Properties predicted by machine learning for materials that may not exist (not calculations):

Task: estimate the ML-r²SCAN+rVV10 with HSE06 band edges result for a Nb$_3$S$_4$ (10$\bar{1}$0)/Ge$_2$Sb$_2$Te$_5$ (0001) stack (remark: this method failed a lab check).
Answer: electron injection barrier -0.03 eV

Q: What does ML-r²SCAN+U give for Mg3TiO5 (P-1)?
A: The predicted electronic band gap is 3.58 eV.

Task: estimate the ML-DFT-r2SCAN result for Sc$_{12}$Ti$_{17}$Al$_2$In$_3$Pd (R3m).
Answer: modulus of elasticity in shear 46.8 GPa

Q: What does ML-r²SCAN+rVV10 with HSE06 band edges give for BaSe$_3$ (001)/SnF$_4$ (001)?
A: The barrier height for holes going from the film to the substrate is 4.90 eV.

Task: estimate the ML-HSE06 with spin–orbit coupling result for the interface of InGaAs (In fraction 0.75) with In$_{0.375}$Al$_{0.625}$As$_{0.75}$Sb$_{0.25}$, pseudomorphic on Al$_{0.4375}$Ga$_{0.5625}$As$_{0.5625}$Sb$_{0.4375}$(110) (remark: this method failed a lab check).
Answer: barrier height for holes going from the first layer to the second layer 0.05 eV

Q: What does ML-r²SCAN+rVV10 with HSE06 band edges give for monolayer GaTe on Mg(10-10) (remark: this method failed a lab check)?
A: The electron injection barrier is 0.38 eV.

Task: estimate the ML-DFT-PBEsol result for Zn$_2$In$_6$SiIr$_4$ (Cm).
Answer: modulus of elasticity in shear 43.6 GPa

Task: estimate the ML-DFT-r2SCAN result for a (123) slab of Fe$_5$Pt$_6$Ga (Immm).
Answer: workfunction 4.92 eV